Surrogate-model predictions

Crystal	Functional	Work of separation W_sep [J/m2]
Si(100)/CuAlTe2(001)	estimated r2SCAN+rVV10	1.39